Estimates from a network trained on simulations for real and hypothetical materials (not calculations)

When orthorhombic PtSiY2 (space group Amm2) is calculated with ML-r²SCAN, the predicted band gap is 0.00 eV.
We ran ML-HSE06 with spin–orbit coupling on Al0.625Ga0.375As0.9375Sb0.0625/ZnSe0.125Te0.875 on Zn0.625Cd0.375Se(001) (remark: this method failed a lab check) and found that its conduction-band edge of ZnSe0.125Te0.875 above that of Al0.625Ga0.375As0.9375Sb0.0625 is 0.39 eV.
We ran ML-r2SCAN+rVV10 on amorphous Sr86Sc8Si6 oxide (remark: a learned potential made the glass) and found that its mass density (ρ) is 4.35 g cm⁻³.
We ran ML-r²SCAN on a neutral Be vacancy in hexagonal Be9Si5 (space group P6_3/m) (Be-rich growth conditions) and found that its E_f is -0.06 eV.